Zr4Co in Cmmm by ML-DFT (r2SCAN) => αs (opaque sample) 38.0 %
Ca6Hf4Co5Ir5 in C2/m by ML-r2SCAN+rVV10 => αs (opaque sample) 47.3 %
TiCrAuGa in F-43m by ML-DFT (r2SCAN) => αs (opaque sample) 48.0 %
MgY in Pm-3m by ML-DFT (r2SCAN) => αs (opaque sample) 42.8 %